Formula; Space group; System; Functional; Remark; Result
a-N0.6Hf0.4O2.3 gate dielectric on GaN; -; -; ML-r²SCAN with hybrid band edges; "a learned potential made the glass; this method failed a lab check"; conduction-band offset (insulator minus the semiconductor) 2.02 eV
β-(Al0.375Ga0.625)2O3–β-Al0.75In0.5Ga0.75O3 heterointerface, (001) orientation, at the in-plane lattice constant of β-Ga2O3; -; -; an ML model of a dielectric-dependent hybrid+SOC; this method failed a lab check; valence-band offset (first layer minus the second layer) -0.18 eV
Ta (100) on top of CoSb3 (110); -; -; ML-r²SCAN+rVV10 with HSE06 band edges; this method failed a lab check; φBn 0.68 eV
Zn4TeS3; I-42m; tellurium-on-zinc antisite defect (TeZn); ML-HSE; further charges may be stable; ε(-1/0) − Ev 1.90 eV
Cu (111) on X1 oxyorthosilicate-structured La2SiO5 (100); -; -; ML-r²SCAN+rVV10 with HSE06 band edges; -; φBn 2.85 eV
Ta4CuB; P4/mcc; -; ML-r²SCAN; -; bulk modulus 230 GPa
a-Sn15.7Te11.4Zn5Ga3.6O64.4; -; -; ML-r²SCAN; a learned potential made the glass; εs 15.1
BaSr7Ni4Ag8; R3m; -; ML-r²SCAN; -; bulk modulus 36.4 GPa